Neural-network predictions for known or invented materials (not first-principles results)

With ML-r²SCAN+rVV10, we obtain for In27AsP26 (space group F-43m) an electron effective mass of 0.084 m_e.
Calculations on RuTc9As19Te (space group Pm) with ML-r²SCAN+rVV10 yield a bulk modulus of 151 GPa.
Calculations on a F-on-Se substitution (F_Se) in Zn2SeS (space group P-4m2) with ML-hybrid DFT (HSE06) (remark: further charges may be stable) yield a transition level above valence band (0/-1) of 2.21 eV.
With ML-DFT (r2SCAN), we obtain for Ca2La2Nd2FeCu (space group P4mm) (remark: 4f levels left out) an estimated band gap of 0.00 eV.
Calculations on Ag3InCr2O6 (space group P1) with ML-r²SCAN+U yield a hole mass of 3.08 m_e.
With an ML model of a learned potential, we obtain for amorphous Si72Ti28 oxynitride with 33% N a density of 2.92 g/cm³.
Calculations on melt-quenched amorphous 73.2SiO2-9.3B2O3-17.5SrO (mol%) with ML-r²SCAN+rVV10 (remark: a learned potential made the glass) yield a Young's modulus of 55 GPa.
With ML-r²SCAN+rVV10, we obtain for Na7LiTi4O12 (space group F-43m) a shear modulus of 32.4 GPa.